Crystal & Symmetry & Case & Functional & Remark & Result \\
\hline
AgTaO$_3$/PbSnO$_3$ heterojunction on a (001) CaTiO$_3$ substrate & - & - & an ML model of a dielectric-dependent hybrid + SOC & this method failed a lab check & valence band offset of AgTaO$_3$ with respect to PbSnO$_3$ 0.21 eV \\
Ca$_5$Sb$_3$ & P6$_3$/mcm & - & ML-r²SCAN & - & estimated band gap 0.00 eV \\
Ir(111) on SnO2-ended BaSnO3(001) (cubic perovskite structure) & - & - & ML-r²SCAN+rVV10 & this method failed a lab check & W$_{sep}$ 1.93 J m⁻² \\
AgP$_2$S$_6$Sc & P$\bar{3}$1c & point defect N$_{S}$ & ML-HSE & further charges may be stable & trap level E$_t$ − E$_v$ (−/0) 0.59 eV \\
Ti10Tl2Ga5Ge3B16 & P4mm & - & ML-GGA-PBEsol & - & intrinsic resistivity at 300 K 18.0 uOhm cm \\
Ti5S & C2/m & - & ML-r²SCAN & - & shear modulus G 56 GPa \\
BaBi$_2$Ca$_2$ & P$\bar{3}$m1 & - & ML-r²SCAN+rVV10 & - & estimated band gap 1.45 eV \\
amorphous Sc$_2$O$_3$–SiO$_2$–Ta$_2$O$_5$ (36.2 mol% Sc$_2$O$_3$, 55.1 mol% SiO$_2$, 8.7 mol% Ta$_2$O$_5$) & - & - & ML-r²SCAN & a learned potential made the glass & energy of formation -3.27 eV atom⁻¹ \\
Rb2Zn3O4 & P3m1 & - & ML-r²SCAN & - & formation enthalpy -1.52 eV atom⁻¹ \\
ZnSe$_{1-x}$Te$_x$ (x = 0.3125)/Zn$_{0.4375}$Cd$_{0.3125}$Mg$_{0.25}$Se heterojunction on a (001) GaSb substrate & - & - & ML-HSE06 + SOC & this method failed a lab check & conduction band offset of Zn$_{0.4375}$Cd$_{0.3125}$Mg$_{0.25}$Se with respect to ZnSe$_{0.6875}$Te$_{0.3125}$ -0.16 eV \\
CrGaMgO$_4$ & P1 & - & ML-r²SCAN+U & - & m$_h$ 6.2 mₑ \\
Li6WO6 & R-3 & - & ML-HSE & - & estimated band gap 4.94 eV \\
Na2ZnSiTe4 & I-42m & - & ML-r²SCAN & - & lattice contribution to the thermal conductivity at room temperature (directional average, single isotope per element, r2SCAN + BTE) 0.69 W/(m K) \\
AgGa$_2$KO$_4$ & I$\bar{4}$ & (1 1 0) facet & ML-r²SCAN & - & specific surface energy 1.02 J m⁻² \\
N$_9$Sc$_5$Zn$_6$ & R$\bar{3}$m & - & ML-r²SCAN & - & formation enthalpy -1.05 eV atom⁻¹ \\
IrTe$_2$/BeTe(110) & - & - & ML-r²SCAN & - & interfacial energy 0.81 J m⁻² \\
NNiZr$_4$ & P4/mcc & (0 0 1) facet & ML-r²SCAN & - & electron work function 3.79 eV \\
amorphous La75Ta20Sc5 oxide & - & - & ML-r²SCAN & a learned potential made the glass & low-frequency dielectric constant 24.7 \\
B$_{12}$Br$_2$H$_{12}$N$_2$Zn & P$\bar{1}$ & - & ML-r²SCAN+rVV10 & - & K$_0$ 11.7 GPa \\
TiS$_2$/1L MoTe$_2$ junction & - & - & ML-r²SCAN+rVV10 & - & work of adhesion W$_{adh}$ for rigid separation 0.32 J m⁻² \\
OPb$_2$Se & C2/c & (0 1 0) facet & ML-r²SCAN & - & IP 4.63 eV \\
amorphous SiO$_2$–Ta$_2$O$_5$ (69.3 mol% SiO$_2$, 30.7 mol% Ta$_2$O$_5$) & - & - & ML-HSE & a learned potential made the glass & estimated electronic gap counting tail states 5.11 eV \\
Ir(111) on CoSi(110) (FeSi structure) & - & - & ML-r²SCAN+rVV10 & this method failed a lab check & W$_{sep}$ 4.12 J m⁻² \\
CaF$_2$(110) (Fm$\bar{3}$m) deposited on La$_2$SiO$_5$(100) (P2$_1$/c) & - & - & ML-r²SCAN+rVV10 with HSE06 band edges & - & valence band offset of CaF$_2$ with respect to La$_2$SiO$_5$ -2.71 eV \\